Machine-learning estimates, not calculations

1. tetragonal zirconium orthosilicate in No. 141, tin on the zirconium site adjacent to an interstitial vanadium atom: ML-hybrid DFT (HSE06) (remark: shallow levels aren't counted) (+2/+3) level relative to the valence band maximum 2.31 eV
2. wurtzite AlN, nearest-neighbor pair of a Li_i interstitial and Hf in place of one Al atom: ML-predicted HSE06 (remark: shallow levels aren't counted) 0/-1 ionization level above the VBM 5.23 eV
3. 4H-SiC, Cl in place of one C atom next to a K interstitial: ML-predicted HSE06 binding energy in the neutral charge state 1.46 eV
4. zinc-blende GaAs in F-43m, Mo_Ga-Sc_Ga complex: ML-HSE06 (remark: shallow levels aren't counted) 0/-1 level, VBM-referenced 1.18 eV
5. In0.5Ga0.5As, with In and Ga in alternate (001) planes (the real alloy is mostly random), I on As's site next to Ta on In's site: ML-predicted HSE06 charge-conserving binding energy for I_As(+2) + Ta_In(0) + e⁻ → I_As–Ta_In(+1) 0.33 eV
6. polar orthorhombic HfO2, single Lu atom replacing Hf immediately neighbouring a single Ti atom replacing Hf: estimated HSE06 complex binding energy for total charge +1 0.31 eV
7. 2H-WS2 in P63/mmc, extra Mn atom between lattice sites in the first coordination shell of the P_S substitutional defect: ML-predicted HSE06 (remark: shallow levels aren't counted) CBM-referenced depth of ε(+1/0) 0.37 eV
8. diamond cubic Si in Fd-3m, Sc on Si's site next to interstitial C: ML-HSE06 (remark: shallow levels aren't counted) ε(0/-1) referenced to the valence band edge 0.78 eV
9. bixbyite In2O3 in Ia-3, Ti substituting for In and Fe occupying one In site side by side: surrogate HSE06 energy gain upon Fe_In(0) + Ti_In(+1) → Fe_In–Ti_In(+1) 0.05 eV
10. zinc-blende ZnSe, Ge atom occupying a Zn site beside Fe on the Zn site: ML-HSE06 (remark: shallow levels aren't counted) energy of the +2/0 transition above the valence band top 1.42 eV
11. SiGe, ordered as zinc blende (the real alloy is random), Bi-on-Si substitution immediately neighbouring a single Ag atom replacing Si: ML-estimated HSE06 binding energy with the Fermi level at mid-gap 0.34 eV
12. zinc-blende InP, barium substituting for indium beside barium replacing an indium atom: ML-estimated HSE06 binding energy (attraction positive) for Ba_In(-1) + Ba_In(0) → Ba_In–Ba_In(-1) 0.25 eV